Estimates, from a fitted model

# ML-estimated highest phonon frequency [cm⁻¹]
Ni₃V₂S₈ = 460
GdO₂ = 740
Rb3Ti2Cl9 = 340
BaY₂Ni₀.₈Mg₀.₂O₅ = 770
Se₂GeC = 1000
Sr2CdSi2O7 = 990
LiAsSO = 730
LiBr₀.₅₅Cl₀.₄₅ = 220